Estimated by a model fitted to DFT

Crystal  Method  Remark  W_sep [J/m²]
I-4 Ni3P(100) on R3m GeTe(11-20)  ML-r2SCAN+rVV10  this method failed a lab check: work of separation  1.92
tetragonal Sn(101) on cubic YIr2(111)  ML-r2SCAN+rVV10  -  3.3
monoclinic Ta6S(001) on orthorhombic Nb2C(100)  ML-r2SCAN+rVV10  -  5.1
orthorhombic CrB4(001) on rhombohedral HgIn(01-12)  ML-r2SCAN+rVV10  -  1.83
cubic LaTe(100) on hexagonal GaS(0001)  ML-r2SCAN+rVV10  this method failed a lab check: work of separation  0.51
TaN(11-20) (P-62m) on rhombohedral KDyS2(10-14)  ML-r2SCAN+rVV10  this method failed a lab check: work of separation  0.68
Cd(0001) on top of NaF(001)  ML-r2SCAN+rVV10  this method failed a lab check: a work of adhesion's change between two substrates  0.28
Pnma MoGe2(001) on Fm-3m Co2FeSi(110)  ML-r2SCAN+rVV10  -  3.69
cubic Rb3AuO(100) on tetragonal AgAuF4(100)  ML-r2SCAN+rVV10  -  1.3
orthorhombic PdSi(111) on orthorhombic Ta5B6(010)  ML-r2SCAN+rVV10  -  3.7
tetragonal Sr2TiO4(001) on tetragonal BaTe3(001)  ML-r2SCAN+rVV10  -  0.35
rhombohedral IrF3(01-12) on orthorhombic LaBO3(101)  ML-r2SCAN+rVV10  -  1.62